Estimated by a model fitted to DFT

Within surrogate r²SCAN+rVV10, ZnSe(110) (F-43m) on top of GaP(110) (F-43m) is found to have a work of separation of 1.6 J/m². Within surrogate r²SCAN+rVV10, YIr2(110) (Fd-3m) on top of ThN(100) (Fm-3m) is found to have a work of separation of 3.5 J/m². Tb(0001) (P6_3/mmc) on top of NdCd(111) (Pm-3m) was studied in surrogate r²SCAN+rVV10, where its work of separation equals 2.3 J/m². Within surrogate r²SCAN+rVV10, HfRu(111) (Pm-3m) on top of AuSn(0001) (P6_3/mmc) is found to have a work of separation of 4.1 J/m². AgYTe2(001) (P-42_1m) on top of CaAgAs(10-10) (P-62m) was studied in surrogate r²SCAN+rVV10, where its work of separation equals 1.1 J/m². Within surrogate r²SCAN+rVV10, TaAs2(10-1) (C2/m) on top of YZn(111) (Pm-3m) is found to have a work of separation of 2.7 J/m². Within surrogate r²SCAN+rVV10, Na2O(111) (Fm-3m) on top of MoTe2(0001) (P6_3/mmc) is found to have a work of separation of 0.3 J/m². Ac(110) (Fm-3m) on top of MoO2(010) (P2_1/c) was studied in surrogate r²SCAN+rVV10, where its work of separation equals 2.4 J/m².